# Output of a DFT surrogate

With ML-r2SCAN, we obtain for GdLuCu2O2Se2 (P4mm) a predicted VBM–CBM gap of 1.60 eV.
With ML-HSE06, we obtain for amorphous Sb45Sc26Ta23Al6 oxynitride with 22% N (remark: a learned potential made the glass) a predicted Eg including tail states of 3.27 eV.